Machine-learning estimates, not calculations

compound & system & method & result \\
\hline
m-HfO2 & nearest-neighbor Mg_Hf–Ag_Hf pair & ML-predicted HSE06 & binding energy (positive = bound) for Fermi level at the conduction band minimum -0.99 eV \\
4H-SiC & nearest-neighbor Sc_Si–Cl_C pair & ML-HSE06 & binding energy (positive = bound) for (Cl_C-Sc_Si)^-2 formed from Cl_C^-1 + Sc_Si^-1 0.78 eV \\